Estimates for ideal, clean interfaces

- LuS(100) (Fm-3m) on top of NaTmS<sub>2</sub>(10-14) (R-3m): ML-predicted r2SCAN+rVV10 (remark: this method failed a lab check: work of separation) W<sub>sep</sub> 1.04 J m-2
- MgPd(111) (Pm-3m) on top of Fe<sub>3</sub>C(010) (Pnma): ML-predicted r2SCAN+rVV10 W<sub>sep</sub> 2.89 J m-2
- Ni<sub>2</sub>Ge(100) (Pnma) on top of Y<sub>2</sub>C(10-14) (R-3m): ML-predicted r2SCAN+rVV10 W<sub>sep</sub> 3.17 J m-2
- Ca(110) (Fm-3m) on top of Mg<sub>2</sub>Ge(110) (Fm-3m): ML-predicted r2SCAN+rVV10 (remark: this method failed a lab check: work of separation) W<sub>sep</sub> 1.3 J m-2
- Rh<sub>2</sub>P(111) (Fm-3m) on top of MnIr(112) (P4/mmm): ML-predicted r2SCAN+rVV10 W<sub>sep</sub> 3.44 J m-2
- P63/mmc Nb4AlC3(0001) on I4/mcm Pt3Ge(101): ML-predicted r2SCAN+rVV10 W<sub>sep</sub> 4.86 J m-2
- Hf(0001) (P6<sub>3</sub>/mmc) on top of CuAl(11-2) (C2/m): ML-predicted r2SCAN+rVV10 W<sub>sep</sub> 3.56 J m-2
- PtTe(0001) (R-3m) on top of Cu<sub>3</sub>Sn(001) (Pmmn): ML-predicted r2SCAN+rVV10 W<sub>sep</sub> 0.77 J m-2
- TaMoN(001) (P4/nmm) on top of CuMnAs(001) (P4/nmm): ML-predicted r2SCAN+rVV10 W<sub>sep</sub> 1.99 J m-2
- TbHg(100) (Pm-3m) on top of Ba<sub>2</sub>ZrO<sub>4</sub>(001) (I4/mmm): ML-predicted r2SCAN+rVV10 (remark: this method failed a lab check: work of separation) W<sub>sep</sub> 1.27 J m-2
- P63/mmc NiAs(10-10) on Pm-3m CsBr(110): ML-predicted r2SCAN+rVV10 (remark: this method failed a lab check: work of separation) W<sub>sep</sub> 0.3 J m-2
- V<sub>3</sub>S(100) (I-42m) on top of TaB(010) (Cmcm): ML-predicted r2SCAN+rVV10 W<sub>sep</sub> 5.23 J m-2
- Fe(110) (Im-3m) on top of AlP(100) (F-43m): ML-predicted r2SCAN+rVV10 (remark: this method failed a lab check: work of separation) W<sub>sep</sub> 2.46 J m-2
- HfRu(110) (Pm-3m) on top of RbIO<sub>3</sub>(11-20) (R3m): ML-predicted r2SCAN+rVV10 (remark: this method failed a lab check: work of separation) W<sub>sep</sub> 5.21 J m-2
- FeB(110) (Pnma) on top of Mg(10-10) (P6<sub>3</sub>/mmc): ML-predicted r2SCAN+rVV10 W<sub>sep</sub> 1.69 J m-2
- HfIr<sub>3</sub>(100) (Pm-3m) on top of Pb(100) (Fm-3m): ML-predicted r2SCAN+rVV10 W<sub>sep</sub> 3.01 J m-2
- TiAl-ended Ti<sub>3</sub>AlN(111) covered by W(110): ML-predicted r2SCAN+rVV10 (remark: this method has passed no lab check, and failed one on pairs that react) W<sub>sep</sub> 5.55 J m-2
- InAs(100) (F-43m) on top of BiCuS<sub>2</sub>(001) (Pnma): ML-predicted r2SCAN+rVV10 W<sub>sep</sub> 0.51 J m-2
- NbP(101) (I4<sub>1</sub>md) on top of PtSn(10-10) (P6<sub>3</sub>/mmc): ML-predicted r2SCAN+rVV10 W<sub>sep</sub> 1.83 J m-2
- C49-type TiSi<sub>2</sub>(010) covered by TiAl(101): ML-predicted r2SCAN+rVV10 (remark: this method has passed no lab check, and failed one on pairs that react) W<sub>sep</sub> 3.69 J m-2
- HfN(100) (Fm-3m) on top of ZrO<sub>2</sub>(111) (Fm-3m): ML-predicted r2SCAN+rVV10 (remark: this method failed a lab check: work of separation) W<sub>sep</sub> 2.03 J m-2
- CrB(010) (Cmcm) on top of MgCN<sub>2</sub>(11-20) (R-3m): ML-predicted r2SCAN+rVV10 (remark: this method failed a lab check: work of separation) W<sub>sep</sub> 1.52 J m-2
- MgCu<sub>2</sub>(111) (Fd-3m) on top of BaSnO<sub>3</sub>(100) (Pm-3m): ML-predicted r2SCAN+rVV10 (remark: this method failed a lab check: work of separation) W<sub>sep</sub> 2.67 J m-2
- HfSi<sub>2</sub>(001) (Cmcm) on top of Co<sub>2</sub>Si(001) (Pnma): ML-predicted r2SCAN+rVV10 W<sub>sep</sub> 3.77 J m-2